Values estimated by a neural network for possibly hypothetical materials

Within ML-r2SCAN, Mo and Au on each other's sites in MoAu7 (P-6m2) (charge: 0) is found to have a site-exchange energy for two neighboring atoms of 1.36 eV.